{"formula": "In0.0625Al0.125Ga0.8125N/In0.3125Al0.5625Ga0.125N on Al0.5Ga0.5N(0001)", "xc": "ML-HSE06 + SOC", "remark": "this method failed a lab check", "ΔEv (In0.0625Al0.125Ga0.8125N relative to In0.3125Al0.5625Ga0.125N) [eV]": -0.07}
{"formula": "InxAl1−xAs (x = 0.75)/InP heterojunction, (001) orientation, at the in-plane lattice constant of InAs0.6875P0.3125", "xc": "ML-HSE06 + SOC", "remark": "this method failed a lab check", "ΔEv (In0.75Al0.25As relative to InP) [eV]": 0.21}
{"formula": "CdSe/CdS1−xTex (x = 0.75) heterojunction, (001) orientation, at the in-plane lattice constant of CdTe", "xc": "ML-HSE06 + SOC", "remark": "this method failed a lab check", "ΔEv (CdSe relative to CdS0.25Te0.75) [eV]": -0.34}
{"formula": "InxGa1−xP (x = 0.5)/MgS1−xSex (x = 0.125) heterojunction, (001) orientation, at the in-plane lattice constant of Ge", "xc": "ML-HSE06 + SOC", "remark": "this method failed a lab check", "ΔEv (In0.5Ga0.5P relative to MgS0.875Se0.125) [eV]": 1.87}
{"formula": "Hg0.5Zn0.125Mg0.375S0.375Se0.5Te0.125/Al0.625Ga0.375As0.5P0.5 on InP(001)", "xc": "ML-HSE06 + SOC", "remark": "this method failed a lab check", "ΔEv (Hg0.5Zn0.125Mg0.375S0.375Se0.5Te0.125 relative to Al0.625Ga0.375As0.5P0.5) [eV]": -0.41}
{"formula": "Hg0.5Zn0.5S/AlAs0.5P0.5 on GaP(001)", "xc": "ML-HSE06 + SOC", "remark": "this method failed a lab check", "ΔEv (Hg0.5Zn0.5S relative to AlAs0.5P0.5) [eV]": -0.37}
{"formula": "AlSb/InxGa1−xAs (x = 0.25) heterojunction, (001) orientation, at the in-plane lattice constant of InP", "xc": "ML-HSE06 + SOC", "remark": "this method failed a lab check", "ΔEv (AlSb relative to In0.25Ga0.75As) [eV]": 0.33}
{"formula": "InxGa1−xAs (x = 0.25)/In0.375Al0.4375Ga0.1875P heterojunction, (110) orientation, at the in-plane lattice constant of GaAs", "xc": "ML-HSE06 + SOC", "remark": "this method failed a lab check", "ΔEv (In0.25Ga0.75As relative to In0.375Al0.4375Ga0.1875P) [eV]": 0.84}
{"formula": "In0.6875Ga0.3125As/GaSb on In0.625Al0.375As(001)", "xc": "ML-HSE06 + SOC", "remark": "this method failed a lab check", "ΔEv (In0.6875Ga0.3125As relative to GaSb) [eV]": -0.75}
{"formula": "In0.875Al0.125As0.4375Sb0.5625/In0.125Al0.375Ga0.5Sb heterojunction, (001) orientation, at the in-plane lattice constant of Al0.75Ga0.25Sb", "xc": "ML-HSE06 + SOC", "remark": "this method failed a lab check", "ΔEv (In0.875Al0.125As0.4375Sb0.5625 relative to In0.125Al0.375Ga0.5Sb) [eV]": -0.03}
{"formula": "CdSe/ZnxCd1−xSe (x = 0.25) heterojunction, (001) orientation, at the in-plane lattice constant of InAs", "xc": "ML-HSE06 + SOC", "remark": "this method failed a lab check", "ΔEv (CdSe relative to Zn0.25Cd0.75Se) [eV]": -0.05}
{"formula": "In0.4375Al0.5625As0.25P0.75/Si0.96875Sn0.03125 on GaAs(110)", "xc": "ML-HSE06 + SOC", "remark": "this method failed a lab check", "ΔEv (In0.4375Al0.5625As0.25P0.75 relative to Si0.96875Sn0.03125) [eV]": -0.53}
{"formula": "Si1−xGex (x = 0.8125)/CdxMg1−xS (x = 0.6875) heterojunction, (001) orientation, at the in-plane lattice constant of Si0.375Ge0.625", "xc": "ML-HSE06 + SOC", "remark": "this method failed a lab check", "ΔEv (Si0.1875Ge0.8125 relative to Cd0.6875Mg0.3125S) [eV]": 2.04}
{"formula": "In0.5625Al0.4375As0.0625P0.9375/In0.875Ga0.125As0.875P0.125 heterojunction, (001) orientation, at the in-plane lattice constant of GaAs", "xc": "ML-HSE06 + SOC", "remark": "this method failed a lab check", "ΔEv (In0.5625Al0.4375As0.0625P0.9375 relative to In0.875Ga0.125As0.875P0.125) [eV]": -0.86}
{"formula": "GaSb/InxAl1−xAs (x = 0.8125) heterojunction, (001) orientation, at the in-plane lattice constant of InP", "xc": "ML-HSE06 + SOC", "remark": "this method failed a lab check", "ΔEv (GaSb relative to In0.8125Al0.1875As) [eV]": 0.87}
{"formula": "In0.1875Al0.75Ga0.0625As/AlAs1−xSbx (x = 0.5) heterojunction, (001) orientation, at the in-plane lattice constant of InP", "xc": "ML-HSE06 + SOC", "remark": "this method failed a lab check", "ΔEv (In0.1875Al0.75Ga0.0625As relative to AlAs0.5Sb0.5) [eV]": -0.29}